# Machine-learning estimates for real and hypothetical materials (not first-principles results)

We ran ML-r²SCAN on monoclinic NaInF3 in No. 12 and found that its distance to the next conduction band is 2.6 eV.

We ran ML-r²SCAN on monoclinic Li2In2SiSe6 in No. 9 and found that its distance to the next conduction band is 0.5 eV.

We ran ML-r²SCAN+rVV10 on triclinic B24H32Ge8O6S2 in No. 2 and found that its distance to the next conduction band is 0.1 eV.

We ran ML-r²SCAN+rVV10 on monoclinic ordered NaSb0.5As0.5P2 in No. 10 and found that its distance to the next conduction band is 0.6 eV.

When Mg3Si2P4 in C2/c is calculated with ML-r²SCAN, the distance to the next conduction band is 0.5 eV.

We ran ML-r²SCAN on monoclinic La2AgS4 in No. 14 and found that its distance to the next conduction band is 0.0 eV.

We ran ML-r²SCAN+rVV10 on monoclinic ordered BeI0.5Cl1.5 in No. 8 and found that its distance to the next conduction band is 0.3 eV.

We ran ML-r²SCAN+rVV10 on orthorhombic Na2HgTe2 in No. 72 and found that its distance to the next conduction band is 0.5 eV.

We ran ML-r²SCAN on tetragonal Sr5Lu8Zn4O21 in No. 87 and found that its distance to the next conduction band is 0.6 eV.

When Rb2VOF5 in Cm is calculated with ML-r²SCAN, the distance to the next conduction band is 0.1 eV.

When monoclinic LiTl3S2 in No. 12 is calculated with ML-r²SCAN+rVV10, the distance to the next conduction band is 0.5 eV.

When SrCsSbF6 in P-31c is calculated with ML-r²SCAN, the distance to the next conduction band is 0.1 eV.

When tetragonal KClMn in No. 139 is calculated with ML-r²SCAN+rVV10, the distance to the next conduction band is 0.7 eV.

We ran ML-r²SCAN+rVV10 on CuS3I in R-3m and found that its distance to the next conduction band is 0.2 eV.

We ran ML-r²SCAN+rVV10 on tetragonal ordered AgIn0.5Ga0.5S2 in No. 82 and found that its distance to the next conduction band is 1.9 eV.

We ran ML-r²SCAN+rVV10 on monoclinic C8H7BrO in No. 9 and found that its distance to the next conduction band is 0.0 eV.